Machine-learning estimates, not calculations

Compound  Space group  System  Theory  Remark  Result
HfZrO4  Pc  B on Zr's site next to P on Hf's site, an ordered alloy  ML-HSE06  shallow levels aren't counted  transition level above valence band (+2/+1) 0.82 eV
hafnon, HfSiO4  -  V_Hf-V_O complex  ML-estimated HSE06  shallow levels aren't counted  -2/-4 level, VBM-referenced 4.93 eV
tetragonal SnO  -  Li on the Sn sublattice adjacent to a single Si atom replacing O  ML-HSE06  shallow levels aren't counted  position of the +5/+3 level above the VBM 0.32 eV
diamond  -  nearest-neighbor pair of a manganese atom at an interstitial site and oxygen on the carbon site  ML-predicted HSE06  shallow levels aren't counted  energy of the +2/+1 transition above the valence band top 0.15 eV
beta-Ga2O3  C2/m  Mo_Ga substitutional defect with Zr substituting for Ga as its nearest neighbour  ML-estimated HSE06  shallow levels aren't counted  +2/+1 ionization level above the VBM 2.76 eV
bixbyite Y2O3  -  Sn on Y's site next to a vacancy of O  estimated HSE06  shallow levels aren't counted  -2/-3 level, VBM-referenced 5.09 eV
cassiterite (SnO2)  -  Fe-on-Sn substitution immediately neighbouring N occupying one O site  ML-estimated HSE06  shallow levels aren't counted  (+4/+3) level measured from the valence band maximum 0.66 eV
bulk 2H-MoS2  -  single Ti atom replacing Mo as a nearest neighbour of Ti substituting for Mo  ML-HSE06  shallow levels aren't counted  transition level above valence band (-1/-2) 0.51 eV
wurtzite BeO  -  nearest-neighbor pair of a Ca atom occupying a Be site and a C_O substitution  ML-predicted HSE06  shallow levels aren't counted  transition level above valence band (+2/+1) 2.84 eV
m-HfO2  -  yttrium substituting for hafnium next to a V_Hf vacancy  estimated HSE06  shallow levels aren't counted  0/-1 charge-state transition energy above the VBM 1.11 eV
zinc-blende GaSb  -  V_Ga defect paired with one Cr atom in an interstitial position at nearest-neighbour distance  estimated HSE06  shallow levels aren't counted  transition level above valence band (-1/-2) 0.73 eV
cubic BN  -  Lu substituting for B adjacent to Li at an interstitial site  ML-HSE06  shallow levels aren't counted  +1/-1 level relative to the VBM 5.16 eV